About these data: all values are estimated by a machine-learned model of the named method and are neither calculated nor measured. Some random noise has been added.

Q: What is the ML-estimated r²SCAN solute segregation energy (energy with the dopant at its preferred interface site less that with it in the semiconductor) for Sn substituting for Si at the boundary between Si(110) and a film of HfOs (remark: an idealized interface)? A: about -0.2 eV.
As for substitutional S at the plane of contact between CrGe and Si(111) (remark: an idealized interface), the segregation energy with ML-estimated r²SCAN comes out at about -2.27 eV.
At the ML-estimated HSE level, the binding energy (positive if they attract) (between neutral defects) for Ni on Al's site next to interstitial Na in rhombohedral LaAlO3 (R-3c) is 1.2 eV.
ML-estimated r²SCAN puts the minimum segregation energy (interface minus semiconductor interior, at the most favourable site) for a substitutional Bi atom at the boundary between Si(001) and a film of Pt3Pb (remark: an idealized interface) at -1.0 eV.
The predicted association energy (neutral defects, positive means attraction) for Pd on Sr's site next to interstitial Sc in tetragonal SrTiO3 (I4/mcm), using ML-estimated HSE, is 4.7 eV.
ML-estimated HSE predicts the binding energy Eb (neutral defects, positive if bound) for the Ta-H pair (Ta_W–H_i) in 2H-tungsten disulphide (P6_3/mmc) to be about 1.9 eV.
Entry for the Zn (hcp)/SiGe(001) heterointerface hosting the S_i defect (remark: an idealized interface): ML-estimated r²SCAN segregation energy per atom (most stable interface position minus a position inside the semiconductor) = -2.3 eV.
Estimated interface segregation energy (lowest-energy interface site minus semiconductor bulk site) for Pd (fcc) on Si(001) with Bi on the Si sublattice at the interface (remark: an idealized interface) (ML-estimated r²SCAN): -1.5 eV.
At the ML-estimated HSE level, the binding energy Eb (neutral defects, isolated defects minus complex) for the Co–Co complex (Co_i–Co_i) in zinc-blende Si0.5Ge0.5 (F-43m, no. 216, ordered mixed crystal) is 1.2 eV.
For the TiN(001)-on-ThO2(110) interface carrying B at an areal density of 3.8 nm^-2 (remark: not checked against measurements), the ML-estimated r²SCAN relaxed work of separation is 0.9 J/m^2.
Applied to the ZrSi2/Ge(111) heterointerface hosting a single Na interstitial (remark: an idealized interface), ML-estimated r²SCAN gives the bulk-to-interface segregation energy as -1.1 eV.
As for a single Ag interstitial at the interface of TiGa3 on Si(001) (remark: an idealized interface), the segregation energy (dopant energy at the best interface site minus that inside the semiconductor) with ML-estimated r²SCAN comes out at -2.05 eV.
